Machine-learning estimates, not calculations

## monoclinic HfO2, Mo_Hf-Ti_Hf complex
ML-HSE06 results
charge-neutral pair binding energy: 0.04 eV

## bixbyite In2O3, complex of one Ba atom in place of a host In atom and the Zn-on-In substitution at nearest-neighbour separation
ML-HSE06 results
binding energy (positive if they attract) (Ba_In(-1) + Zn_In(0) → Ba_In–Zn_In(-1)): 0.65 eV

## zinc-blende CdTe in F-43m, F_Te substitutional defect next to one Ba atom in place of a host Cd atom
ML-HSE06 results
binding energy (attraction positive) for Ba_Cd(0) + F_Te(-1) → Ba_Cd–F_Te(-1): 0.92 eV

## LaAlO3 in R-3c, migration of interstitial N, rhombohedral, charge -3
ML-estimated r2SCAN results
rate-limiting migration barrier: 1.62 eV

## cubic BAs, C_As substitution paired with Li substituting for B
ML-HSE06 results
binding energy (positive if they attract) (Fermi level at the conduction band's bottom): -0.54 eV

## ZnS in F-43m, 0 state of vacancy-mediated N_S (V_S partner), zinc-blende
ML-r2SCAN results
kinetic barrier to long-range diffusion: 2.45 eV

## orthorhombic Si2N2O, P_N-Li_i complex
estimated HSE06 results
remark: shallow levels aren't counted
transition level above valence band (+1/-1): 4.79 eV

## tetragonal rutile SnO2, C_O substitutional defect as a nearest neighbour of one Br atom in place of a host O atom
ML-predicted HSE06 results
stabilization energy of the pair in Br_O(+1) + C_O(+2) → Br_O–C_O(+3): -0.15 eV

## hexagonal La2O3, interstitial Mn with Y at a site normally held by La as its nearest neighbour
ML-estimated HSE06 results
remark: shallow levels aren't counted
thermodynamic +3/+2 level above the valence band: 2.18 eV

## β-Si3N4, substitutional C on the N site with B at a site normally held by Si as its nearest neighbour
surrogate HSE06 results
energy lowering upon pairing, B_Si(-1) + C_N(0) → B_Si–C_N(-1): 0.25 eV

## β-Ga2O3, B on Ga's site next to interstitial N
surrogate HSE06 results
binding energy (positive if they attract) (B_Ga(0) + N_i(+2) → B_Ga–N_i(+2)): 1.19 eV

## TiO2 in I41/amd, Fe(Ti) diffusing via V(Ti) with charge 0, anatase
ML-r2SCAN results
migration barrier: 2.42 eV

## tetragonal SrTiO3, Fe on Sr's site next to a vacancy of Ti
ML-HSE06 results
remark: shallow levels aren't counted
thermodynamic -4/-5 level above the valence band: 3.21 eV

## zircon-type ZrSiO4, interstitial Cl atom with As substituting for O as its nearest neighbour
ML-estimated HSE06 results
binding energy of the neutral pair: 2 eV

## zincite (ZnO), nearest-neighbor pair of interstitial Zn and substitutional Mn on the Zn sublattice
ML-estimated HSE06 results
binding energy for Mn_Zn(0) + Zn_i(+2) + e⁻ → Mn_Zn–Zn_i(+1): 1.11 eV

## Y2O3 in Ia-3, Ar interstitial, q = 0, bixbyite
estimated HSE06 results
diffusion barrier: 1.68 eV